Output of a DFT surrogate for materials that may not exist (not simulated directly):

amorphous As39Ge16Se45 was studied in ML-r2SCAN+D3 (remark: a learned potential made the glass), where its formation energy equals -0.04 eV/atom.
Within ML-r2SCAN meta-GGA, amorphous Si0.95Zr0.05O1.607N0.262 (remark: a learned potential made the glass) is found to have a formation energy of -2.62 eV/atom.
Within ML-r2SCAN meta-GGA, amorphous Y0.6Sc0.4O1.147N0.235 (remark: a learned potential made the glass) is found to have a formation energy of -3.09 eV/atom.
amorphous Si0.49Ti0.32Mg0.19O0.982N0.552 was studied in ML-r2SCAN meta-GGA (remark: a learned potential made the glass), where its formation energy equals -2.24 eV/atom.
amorphous Ge34Si34Te22Se10 was studied in ML-r2SCAN+D3 (remark: a learned potential made the glass), where its formation energy equals -0.01 eV/atom.
amorphous Sb25Ga9S57Se9 was studied in ML-r2SCAN+D3 (remark: a learned potential made the glass), where its formation energy equals -0.24 eV/atom.
amorphous As35Sb19Si14S29Te3 was studied in ML-r2SCAN+D3 (remark: a learned potential made the glass), where its formation energy equals -0.16 eV/atom.
amorphous Si0.58Sr0.22Ta0.2O1.102N0.519 was studied in ML-r2SCAN meta-GGA (remark: a learned potential made the glass), where its formation energy equals -2.36 eV/atom.
amorphous Al0.57Si0.31Ti0.12O1.143N0.381 was studied in ML-r2SCAN meta-GGA (remark: a learned potential made the glass), where its formation energy equals -2.54 eV/atom.
Within ML-r2SCAN+D3, amorphous Si48Sb17S28Se7 (remark: a learned potential made the glass) is found to have a formation energy of -0.21 eV/atom.
Within ML-r2SCAN meta-GGA, amorphous 71SiO2-23.9La2O3-5.2Al2O3 (mol%) (remark: a learned potential made the glass) is found to have a formation energy of -3.27 eV/atom.
Within ML-r2SCAN meta-GGA, amorphous Ti56Sc24As14Y6 oxide (remark: a learned potential made the glass) is found to have a formation energy of -2.90 eV/atom.
Within ML-r2SCAN+D3, amorphous Sb10Si7Te60Ge23 (remark: a learned potential made the glass) is found to have a formation energy of 0.04 eV/atom.
amorphous Al51Si30La19 oxide was studied in ML-r2SCAN meta-GGA (remark: a learned potential made the glass), where its formation energy equals -3.20 eV/atom.
Within ML-r2SCAN meta-GGA, amorphous 89.8SiO2-7Al2O3-3.2TiO2 (mol%) (remark: a learned potential made the glass) is found to have a formation energy of -2.94 eV/atom.
Within ML-r2SCAN meta-GGA, amorphous Al67Mg24As9 oxide (remark: a learned potential made the glass) is found to have a formation energy of -2.96 eV/atom.
Within ML-r2SCAN+D3, amorphous Si9Se91 (remark: a learned potential made the glass) is found to have a formation energy of -0.04 eV/atom.
Within ML-r2SCAN+D3, amorphous Ge30Si23Sb5S42 (remark: a learned potential made the glass) is found to have a formation energy of -0.23 eV/atom.
Within ML-r2SCAN+D3, amorphous Sb22Ga10Te43Se25 (remark: a learned potential made the glass) is found to have a formation energy of -0.15 eV/atom.
amorphous Ta39Sc34Si27 oxide was studied in ML-r2SCAN meta-GGA (remark: a learned potential made the glass), where its formation energy equals -3.16 eV/atom.
amorphous Ge28Si20Se52 was studied in ML-r2SCAN+D3 (remark: a learned potential made the glass), where its formation energy equals -0.18 eV/atom.
Within ML-r2SCAN+D3, amorphous As22Ga2Ge4Se72 (remark: a learned potential made the glass) is found to have a formation energy of -0.04 eV/atom.
Within ML-r2SCAN meta-GGA, amorphous 26.1Al2O3-21.8Y2O3-20.2Ta2O5-31.9SiO2 (mol%) (remark: a learned potential made the glass) is found to have a formation energy of -3.23 eV/atom.
amorphous 69.3SiO2-28.1La2O3-2.6Sc2O3 (mol%) was studied in ML-r2SCAN meta-GGA (remark: a learned potential made the glass), where its formation energy equals -3.34 eV/atom.